# Properties predicted by machine learning for materials that may not exist (not simulated directly)

ML-r2SCAN gives ScLaZn2Ga2 (#164) a Debye temperature of 368 K.

ML-r2SCAN predicts that Ca2HoBiO6 (#14) has a Debye temperature of 456 K.